Approximate values from a learned model for possibly hypothetical materials (not calculations).

compound; method; remark; effective work function (EWF) [eV]
film of Lu₃Ir on a-SiO₂; ML-r²SCAN; "a learned potential made the glass; this method failed a lab check"; 3.25